ML-DFT-HSE06 predicts that Gd2Y3As5O20 (I41/amd) has a predicted E_gap of 5.7 eV.

ML-DFT-r2SCAN gives Ba₅Ca₄SrZn (Cm, monoclinic) a bulk modulus of 12 GPa.